| Compound | Space group | Method | Remark | Highest zone-center phonon [cm-1] |
|---|---|---|---|---|
| SiTc4GeMo4 | Imm2 | ML-DFT-r2SCAN | without LO-TO splitting | 347 |
| KBaLaSiO5 | Ima2 | ML-DFT-r2SCAN | without LO-TO splitting | 915 |
| La2Al2C2SeN2 | C2/c | ML-DFT-r2SCAN | without LO-TO splitting | 1860 |
| CuInF6 | P-1 | ML-r2SCAN+U+rVV10 | without LO-TO splitting | 600 |
| Ag3AsS4 | Pmn21 | ML-DFT-r2SCAN | without LO-TO splitting | 387 |
| Sr3IrO5 | C2/c | ML-DFT-HSE06 | without LO-TO splitting | 696 |
| ordered Rb0.5Na0.5LuZn0.5Cd0.5O3 | P63/mmc | ML-DFT-r2SCAN | without LO-TO splitting | 622 |
| PdGa4O8 | C2/m | ML-r2SCAN0 | without LO-TO splitting | 797 |
| Y2GeTe4 | R-3m | ML-r2SCAN+rVV10 | without LO-TO splitting | 184 |
| Y2OS2 | C2/m | ML-r2SCAN+rVV10 | without LO-TO splitting | 554 |
| Ag3Ga2P3 | Cmc21 | ML-r2SCAN+rVV10 | without LO-TO splitting | 376 |
| AlSeO4·H2O | C2/c | ML-r2SCAN+U | without LO-TO splitting | 3669 |